These calculated values have been blurred a little, so none is exact

Q: What does approximate HSE06 give for a nearest-neighbor Sn_Hf–Sc_Hf pair in monoclinic HfO₂?
A: The binding energy Eb ((Sc_Hf–Sn_Hf)× from Sc_Hf× + Sn_Hf×, positive if bound) is 0.38 eV.